Predictions of a model fitted to DFT for materials that may not exist (not calculations):

- CuGa2MgTi (space group Pmmn): ML-DFT-r2SCAN CIELAB lightness L* 76
- stannous fluoride (space group I4mm): ML-DFT-r2SCAN energy offset between the first and second valence bands 1.58 eV
- BiLaLiLuO6 (space group C2/c): ML-r²SCAN shifted to the HSE06 gap birefringence value (Δn) at λ = 589 nm 0.05
- Ag2ZnZr (space group Cm): ML-DFT-r2SCAN absorptive part ε2 of the interband dielectric function averaged from 800 to 2500 nm 37
- AsPd6Sc2 (space group C2/m): ML-DFT-r2SCAN daylight transmittance of a 10 nm film 25 %
- Ca2Sb2Sr (space group P-3m1): ML-r²SCAN+rVV10 predicted Eg (direct) 2.0 eV
- CaPdSb2 (space group P4/nmm), neutral missing Pd atom, at the Pd-rich extreme: ML-r²SCAN+rVV10 defect formation energy without geometry optimisation 1.2 eV
- BiRb (space group Pnnm): ML-r²SCAN+rVV10 magnetic moment per atom 0.00 μB per atom